formula; method; remark; estimated band gap energy by the Tauc method [eV]
non-crystalline Bi₀.₅₃Zr₀.₄₇O₁.₂₆₂N₀.₃₁₅; ML-r2SCAN with HSE06's shift; "a learned potential made the glass; this method failed a lab check"; 2.9
non-crystalline Si₄₉Se₃₃Te₁₈; ML-r2SCAN with HSE06's shift; "a learned potential made the glass; this method failed a lab check"; 1.6
amorphous Nb56Ge33Ni11 oxide; ML-r2SCAN with HSE06's shift; "a learned potential made the glass; this method failed a lab check"; 4.4
amorphous Ti52Y36Ba12 oxide; ML-r2SCAN with HSE06's shift; "a learned potential made the glass; this method failed a lab check"; 4.5
amorphous Ge34Sb24Si10Se32; ML-r2SCAN with HSE06's shift; "a learned potential made the glass; this method failed a lab check"; 0.6
non-crystalline 87ZrO₂-7.9Y₂O₃-5.1Al₂O₃ (mol%); ML-r2SCAN with HSE06's shift; "a learned potential made the glass; this method failed a lab check"; 5.2
amorphous Sb50Ge36Zr14 oxide; ML-r2SCAN with HSE06's shift; "a learned potential made the glass; this method failed a lab check"; 3.7
amorphous As61Ti17Al16Zr6 oxide; ML-r2SCAN with HSE06's shift; "a learned potential made the glass; this method failed a lab check"; 4.4